Surrogate-model predictions

Crystal  Functional  Remark  Work of separation [J/m2]
cubic zinc gallate (111) on a trigonal Ba<sub>5</sub>Nb<sub>4</sub>O<sub>15</sub>(0001) substrate  ML-estimated r2SCAN+rVV10  -  2.2
Pt<sub>3</sub>Sn(111) in contact with vanadium pentoxide (001)  ML-estimated r2SCAN+rVV10  this method failed a lab check: a work of adhesion's change between two substrates  0.8
cubic indium phosphide (111)B on a trigonal lanthanum oxysulfide (0001) substrate  ML-estimated r2SCAN+rVV10  -  0.7
hexagonal erbium(10-10) on a monoclinic Nb<sub>6</sub>C<sub>5</sub>(021) substrate  ML-estimated r2SCAN+rVV10  -  3.8
orthorhombic InGaN<sub>2</sub>(100) [wurtzite (11-20)] on a cubic beryllium telluride (110) substrate  ML-estimated r2SCAN+rVV10  -  1.1
tetragonal Nb<sub>5</sub>Se<sub>4</sub>(100) on a rhombohedral iridium trifluoride (01-12) substrate  ML-estimated r2SCAN+rVV10  this method failed a lab check: work of separation  1.3
Fm-3m PtIn2(110) on P63/mmc Co(0001)  ML-estimated r2SCAN+rVV10  -  2.7
rhombohedral nickel(II) sulfide (11-20) on a tetragonal CuAu(101) substrate  ML-estimated r2SCAN+rVV10  -  1.5
P63/mmc PtSn(10-10) on P3221 SiO2(10-11)  ML-estimated r2SCAN+rVV10  this method failed a lab check: work of separation  1.6
cubic NdMg<sub>2</sub>(111) on a tetragonal CsAgO(101) substrate  ML-estimated r2SCAN+rVV10  this method failed a lab check: work of separation  1.2
cubic tantalum(100) on a monoclinic bismuth vanadate (010) substrate  ML-estimated r2SCAN+rVV10  this method failed a lab check: work of separation  2.8
cubic copper(I) chloride (100) on a cubic calcium fluoride (110) substrate  ML-estimated r2SCAN+rVV10  -  0.5
hexagonal SrPd<sub>5</sub>(0001) on an orthorhombic aluminum titanate (010) substrate  ML-estimated r2SCAN+rVV10  this method failed a lab check: work of separation  1.2
cerium(001) in contact with hafnium monosilicide (210)  ML-estimated r2SCAN+rVV10  this method has passed no lab check, and failed one on pairs that react  2.5
tetragonal TaNi<sub>2</sub>(112) on a rhombohedral Ca<sub>2</sub>AsI(10-14) substrate  ML-estimated r2SCAN+rVV10  this method failed a lab check: work of separation  2
orthorhombic BaPd(111) on a tin selenide (100) [Pnma] substrate  ML-estimated r2SCAN+rVV10  this method failed a lab check: work of separation  1
cubic Mo<sub>3</sub>Ge(111) on a monoclinic manganese phosphorus trisulfide (001) substrate  ML-estimated r2SCAN+rVV10  this method failed a lab check: work of separation  2
tin selenide (010) [Cmcm] on a cubic gallium antimonide (100) substrate  ML-estimated r2SCAN+rVV10  -  0.5
rhenium(0001) in contact with platinum silicide (111)  ML-estimated r2SCAN+rVV10  this method has passed no lab check, and failed one on pairs that react  3.5
cubic potassium magnesium fluoride (100) on a tetragonal tin monoxide (001) substrate  ML-estimated r2SCAN+rVV10  -  0.3
cubic Mo<sub>3</sub>Ge(110) on a cubic carbon(110) substrate  ML-estimated r2SCAN+rVV10  this method failed a lab check: work of separation  5
cubic SrHg(111) on a cubic SiC<sub>2</sub>N<sub>4</sub>(100) substrate  ML-estimated r2SCAN+rVV10  this method failed a lab check: work of separation  1.8
cubic Cu<sub>3</sub>Au(111) on a cubic dititanium carbide (111) substrate  ML-estimated r2SCAN+rVV10  -  4.1
hexagonal molybdenum mononitride (11-20) on a cubic SrHg(111) substrate  ML-estimated r2SCAN+rVV10  -  2.2